Neural-network predictions for materials that may not exist (not first-principles results)

Pnma LaInO3(001) on Pm-3m UO3(100) / ML-r2SCAN+rVV10 with HSE06 band edges / valence band step from the substrate to the film -0.34 eV
barium thorium palladium phosphide BaThPd$_{2}$P$_{2}$ (space group #164), (10$\bar{1}$2) facet / ML-r²SCAN / specific surface energy 0.97 J m-2
RbLuSe$_{2}$(11$\bar{2}$0) covered by RbBr(110) / ML-r2SCAN+rVV10 with HSE06 band edges / valence band step from the substrate to the film -2.25 eV
amorphous Ta49Mo29La22 oxide / ML-r2SCAN+rVV10 (remark: a learned potential made the glass) / mass density (ρ) 6.58 g/cm^3
Yb$_{3}$Ge$_{5}$/InP(001) interface / ML-r²SCAN / specific interfacial energy 0.16 J m-2
HfNbSiSn3W7 (space group Pm) / ML-r²SCAN / estimated electronic band gap 0.00 eV
Mg$_{3}$P$_{2}$(100) covered by RuTe$_{2}$(100) / ML-r2SCAN+rVV10 with HSE06 band edges / valence band step from the substrate to the film 0.24 eV
Ta$_{5}$CN$_{4}$ (space group #38) / ML-r²SCAN (remark: without LO-TO splitting) / maximum zone-center phonon frequency (no LO-TO splitting) 707 cm⁻¹
amorphous Al43La34Mo23 oxide / ML-r2SCAN+rVV10 (remark: a learned potential made the glass) / mass density (ρ) 5.08 g/cm^3
monolayer MoSSe (S side down) on TaN(110) / ML-r2SCAN+rVV10 / work per unit area to rigidly separate the interface 1.85 J m-2
Ru(0001)–ZrS$_{3}$ monolayer interface / ML-r2SCAN+rVV10 with HSE06 band edges (remark: this method failed a lab check) / φ$_{Bn}$ 0.19 eV
KAlF$_{4}$(001) covered by BaCeO$_{3}$(010) / ML-r2SCAN+rVV10 with HSE06 band edges / valence band step from the substrate to the film 4.13 eV